U₈Co₈SeS₇ (space group #4)
functional: ML-r2SCAN+rVV10
formation energy per atom: -1.0 eV atom⁻¹

BeS(110) on Li₂CN₂(101)
functional: ML-r2SCAN+rVV10 with HSE06 band edges
hole barrier from BeS into Li₂CN₂: -0.1 eV

K3AgMg2Si2O8 (space group Pca21), (010) surface
functional: ML-r2SCAN+rVV10
surface energy: 0.9 J m⁻²

Na₆Cd₂Bi₃IrO₅ (space group #38)
functional: ML-DFT-HSE06
estimated band gap: 0.0 eV